InGaAs$_{2}$/Mg$_{2}$Y$_{2}$S$_{5}$ interface
functional: ML-r²SCAN with hybrid band edges
remark: a learned potential made the glass; this method failed a lab check
ΔE$_{c}$ (barrier for electrons): 2.0 eV

Ni$_{3}$Pt$_{13}$ (P4/mmm)
functional: ML-r²SCAN
ω$_{p}$: 5.8 eV

NiSe (P-42m)
functional: ML-r²SCAN
rigidity modulus: 21 GPa

amorphous Ti$_{0.5}$In$_{0.27}$Nb$_{0.23}$O$_{1.98}$
functional: ML-r²SCAN with HSE06's shift
remark: a learned potential made the glass; this method failed a lab check
estimated Tauc bandgap E$_{g}$: 4.0 eV

O-terminated diamond(111) contacted by VZn$_{3}$
functional: ML-r²SCAN with HSE06 band edges
remark: this method failed a lab check
E$_{c}$ − E$_{F}$ at the interface: 3.6 eV

BaBiAlO$_{4}$ (Pnma)
functional: ML-r²SCAN
conduction-band effective mass: 1.0 mₑ

Sc3RuC4 on AlGaN2(10-10)
functional: ML-r²SCAN with HSE06 band edges
remark: this method failed a lab check
E$_{c}$ − E$_{F}$ at the interface: 2.0 eV

Mo$_{3}$Re electrode on alumina
functional: ML-r²SCAN
remark: a learned potential made the glass; this method failed a lab check
effective work function of the metal on the dielectric: 4.0 eV

Y3Ag on amorphous SiO2
functional: ML-r²SCAN
remark: a learned potential made the glass
unrelaxed W$_{sep}$: 3.3 J m⁻²

Nb$_{3}$Pt$_{3}$WSe$_{6}$S$_{8}$(0001) (P312)
functional: ML-RPBE
RPBE-calculated adsorption energy E$_{ads}$ for COOH: 0.2 eV

Sc7C8O3 (P-3m1), (01-16) surface
functional: ML-r²SCAN
surface formation energy: 1.4 J m⁻²

PdAu$_{2}$Zn$_{8}$ (Imm2)
functional: ML-PBEsol
B$_{0}$: 117 GPa

NpUO$_{6}$ (Pc)
functional: ML-HSE06, on the structure from r²SCAN+U
ε$_{∞}$: 4.3

monolayer WSSe (Se side down) on PdTe2
functional: ML-r²SCAN+rVV10 with HSE06 band edges
remark: this method failed a lab check
E$_{c}$ − E$_{F}$ at the interface: 1.4 eV

amorphous Ti$_{0.8}$Al$_{0.11}$La$_{0.09}$O$_{1.9}$
functional: ML-r²SCAN+rVV10
remark: a learned potential made the glass
gravimetric density: 4.2 g/cm^3

film of palladium(111) on MnP-type nickel germanide (210)
functional: ML-r²SCAN+rVV10
remark: this method failed a lab check
work of interfacial separation per unit area: 3.2 J m⁻²